These calculated values have been blurred a little, so none is exact

approximate HSE06 predicts that Ge on Al's site next to Mg on Al's site in wurtzite AlN has a 0/-2 ionization level above the VBM of 4.9 eV.
approximate HSE06 gives a nearest-neighbor pair of an Y_Ti substitution and an Al atom occupying a Ti site in anatase (TiO2) (remark: the host may rearrange around Al_Ti–Y_Ti(+1); a lower state of Al_Ti–Y_Ti(+1) may be missing) a thermodynamic charge transition level (+1/0) from the valence band of 1.27 eV.
approximate HSE06 predicts that Sr replacing a Hf atom beside Ca at a Hf site in baddeleyite-type HfO2 (remark: the host may rearrange around Ca_Hf–Sr_Hf(-2)) has a -2/-4 level relative to the VBM of 2.37 eV.
approximate HSE06 predicts that a V_N vacancy in beta-Si3N4 has a +3/+1 level, VBM-referenced of 0.69 eV.
approximate HSE06 predicts that Mn on Ga's site next to Sn on Ga's site in wurtzite GaN has a transition level above valence band (+2/+1) of -0.08 eV.
approximate HSE06 predicts that La in place of one Zr atom next to Sr on the Hf site in Hf0.5Zr0.5O2 in hafnia's polar orthorhombic form, with Hf and Zr in alternate (001) planes (remark: the host may rearrange around La_Zr–Sr_Hf(+1)) has a transition level above valence band (+1/0) of 0.55 eV.
approximate HSE06 gives the Al_Si-Na_i pair in α-quartz SiO2 (P3221) (remark: the host may rearrange around Al_Si–Na_i(-2); some electrons of Al_Si–Na_i(-2) may be the host's own) a 0/-2 ionization level above the VBM of 7.59 eV.
approximate HSE06 predicts that substitutional Zr on the Al sublattice beside substitutional Ge on the Al sublattice in α-Al2O3 has a ε(-1/-2) − E_V of 6.58 eV.
approximate HSE06 gives the nearest-neighbour pair of C substituting for O and Hf occupying one Ga site in β-Ga2O3 (remark: the host may rearrange around C_O–Hf_Ga(+2)) a +2/+1 ionization level above the VBM of 1.4 eV.
approximate HSE06 gives the Ti_Zr-F_i pair in monoclinic ZrO2 (P21/c) (remark: Ti_Zr–F_i(+1) can rearrange into a lower defect; Ti_Zr–F_i(+1) is lower with its parts further apart; the host may rearrange around Ti_Zr–F_i(+1); a lower state of Ti_Zr–F_i(+1) may be missing; the host may rearrange around Ti_Zr–F_i(0); Ti_Zr–F_i can rearrange into a lower defect) a (+1/0) level measured from the valence band maximum of 0.39 eV.
approximate HSE06 predicts that the Na_Mg-Sc_Mg complex in rock-salt MgO (remark: at or just beyond a band edge in HSE06) has a E(0/-1) − E_VBM of 6.47 eV.
approximate HSE06 predicts that the first-neighbour pair formed by a vacancy left by a missing O atom and Cl on the O sublattice in wurtzite ZnO has a ε(+3/+1) − E_V of 1.38 eV.